Please note that all values here are machine-learned estimates of the indicated method's results, not actual calculations or measurements. Some random noise has been added.

With estimated HSE06, the binding energy of the added interstitial for the Li_i defect attached to a vacant site bordered by two Se in substitutional positions in Ge (Fd-3m) (remark: all defects neutral) is 1.9 eV.
The complex binding energy (sum of the two neutral formation energies minus that of the neutral pair) obtained with estimated HSE06 for the vanadium interstitial and a single Se atom replacing Ge side by side in SiGe, ordered as zinc blende (the real alloy is random) is 0.8 eV.
The entry for the Cd-on-Si substitution immediately neighbouring one Nb atom in an interstitial position in zircon, ZrSiO4 (remark: all defects neutral) records the estimated HSE06 defect-pair binding energy as 8.28 eV.
Within the estimated r2SCAN approximation, the segregation energy per atom (most stable interface position minus a position inside the semiconductor) for Co at an interstitial site placed at the HfSi2 (C49)-on-Ge(001) interface (remark: an idealized interface) takes the value -3.2 eV.
In the case of the Mg_Si substitutional defect at the boundary between Si(001) and a film of amorphous Lu0.8Ti0.2O1.6 (remark: an idealized interface; a learned potential made the glass), the best-site segregation energy from estimated r2SCAN is about -1.79 eV.
[estimated HSE06] The defect-pair binding energy (all species neutral, positive for attraction) for the nearest-neighbour pair of Ca on the Si sublattice and interstitial Zn in Si (Fd-3m) is 3.1 eV.
Estimated HSE06 predicts the trapping energy (energy released when the neutral cluster binds one more neutral interstitial) for one Nb atom in an interstitial position attached to the Ga2V complex in Si (Fd-3m) to be 2.0 eV.
System: the Mo_i defect located at the Si(001)/Zn boundary (remark: an idealized interface); functional: estimated r2SCAN; segregation energy (best interface site versus semiconductor bulk, negative values favour pile-up): about -0.83 eV.
Property: bulk-to-interface transfer energy (dopant energy at the best interface site minus that in the semiconductor); system: a single Pt interstitial at the interface of amorphous Y2O3 on Si(001) (remark: an idealized interface; a learned potential made the glass); estimated r2SCAN value: about -0.39 eV.
For Ca occupying one Sr site adjacent to interstitial Zn in SrTiO3, we find the estimated HSE06 pair binding energy (energy of the isolated neutral defects minus that of the neutral pair) to be 1.48 eV.
Modelling the complex formed when interstitial Ag joins the PV cluster in Si (remark: all defects neutral) with estimated HSE06, one finds that the incremental interstitial binding energy is 4.2 eV.
Turning to Al(001) on MgO(001) (rock salt structure) with S impurities at 1.4e15 cm⁻² where the two meet (remark: not checked against measurements), the estimated r2SCAN work of separation (relaxed separated slabs minus the joined interface, per unit area, with the impurity on its preferred side) amounts to 0.5 J/m2.
This section concerns O-ended delafossite-type PtCoO2(0001) coated with Tl(0001), with 4.5 atoms/nm² of O at the boundary (remark: not checked against measurements), whose relaxed work of separation (cost per unit area of detaching the film, with the impurity on the more favourable face) in estimated r2SCAN is 1.6 J/m2.
Estimated HSE06 puts the defect-pair binding energy (all species neutral, positive for attraction) for a single Cu interstitial as a nearest neighbour of P on the Si sublattice in SiGe (F-43m) at about 0.3 eV.
Evaluating the interfacial work of separation for the interface between Os(0001) and ZnO(10-10) (wurtzite structure) containing O at 3/4 monolayer coverage (remark: not checked against measurements) with estimated r2SCAN gives 0.32 J/m2.
Within estimated r2SCAN+rVV10, the work of separation after relaxation for the interface between Fe(110) and Co-ended CoSi(111) (FeSi structure) containing a sheet density of 9.0e14 B atoms per cm² (remark: this method has passed no lab check, and failed one on pairs that react) comes to 3.5 J/m2.
Question: For Bi on a host lattice site at the boundary between Ge(110) and a film of RhSi (remark: an idealized interface), what is the segregation energy (dopant energy at the best interface site minus that inside the semiconductor) in estimated r2SCAN? Answer: -1.3 eV.
For Se substituting for Si as a nearest neighbour of the Pt-on-Ge substitution in SiGe (F-43m), the pair stabilization energy (energy saved by combining two neutral defects into a neutral complex) at the estimated HSE06 level of theory is 1.8 eV.
